At the ML-r²SCAN+rVV10 with HSE06 band edges level, the Cs2GeF6(111)/MgCl2(0001) interface shows a hole barrier from Cs2GeF6 into MgCl2 of -0.67 eV.

At the ML-r²SCAN+rVV10 with HSE06 band edges level, the ScAuSn(110)/BaSnO3(110) interface shows a hole barrier from ScAuSn into BaSnO3 of 3.30 eV.

According to ML-r²SCAN+rVV10 with HSE06 band edges, the BaSe3(100)/BeO2H2(001) interface, lattice match 2 has a hole barrier from BaSe3 into BeO2H2 of 3.28 eV.

At the ML-r²SCAN+rVV10 with HSE06 band edges level, the KLaTe2(11-20)/CuFeO2(01-12) interface shows a hole barrier from KLaTe2 into CuFeO2 of 0.48 eV.

At the ML-r²SCAN+rVV10 with HSE06 band edges level, the BAs(110)/CsAgO(101) interface, lattice match 3 shows a hole barrier from BAs into CsAgO of 0.06 eV.

According to ML-r²SCAN+rVV10 with HSE06 band edges, the Ba4As2O(001)/SiGe(110) interface has a hole barrier from Ba4As2O into SiGe of -0.45 eV.

According to ML-r²SCAN+rVV10 with HSE06 band edges, Pnnm RuAs2(010) on Pnma YAlO3(100), fit 2 has a hole barrier from RuAs2 into YAlO3 of 2.90 eV.

According to ML-r²SCAN+rVV10 with HSE06 band edges, the Pb2O3(10-2)/RbNdS2(0001) interface (remark: 4f levels left out) has a hole barrier from Pb2O3 into RbNdS2 of -1.06 eV.

According to ML-r²SCAN+rVV10 with HSE06 band edges, the cubic SrZrO3(100)/KLaS2(10-14) interface has a hole barrier from SrZrO3 into KLaS2 of -1.28 eV.

According to ML-r²SCAN+rVV10 with HSE06 band edges, the GeS(100)/CrSBr(001) interface has a hole barrier from GeS into CrSBr of 1.32 eV.

According to ML-r²SCAN+rVV10 with HSE06 band edges, the HfS3(001)/GaAs(111)A interface, lattice match 3 has a hole barrier from HfS3 into GaAs of -1.56 eV.

At the ML-r²SCAN+rVV10 with HSE06 band edges level, the AlAs(111)A/CaSc2O4(001) interface, lattice match 2 shows a hole barrier from AlAs into CaSc2O4 of 3.04 eV.

At the ML-r²SCAN+rVV10 with HSE06 band edges level, P-4m2 HgCdTe2(112) [zincblende (110)] on Imma Zn2SnO4(100) [spinel (110)] shows a hole barrier from HgCdTe2 into Zn2SnO4 of 2.13 eV.

According to ML-r²SCAN+rVV10 with HSE06 band edges, Pnma K2SO4(010) on C2/c Sc2SiO5(10-1) has a hole barrier from K2SO4 into Sc2SiO5 of -0.50 eV.

According to ML-r²SCAN+rVV10 with HSE06 band edges, P63/mmc WSe2(0001) on I-42d AgAlTe2(001) has a hole barrier from WSe2 into AgAlTe2 of 0.89 eV.

According to ML-r²SCAN+rVV10 with HSE06 band edges, the La4Ti3O12(01-12)/LiF(100) interface has a hole barrier from La4Ti3O12 into LiF of 3.32 eV.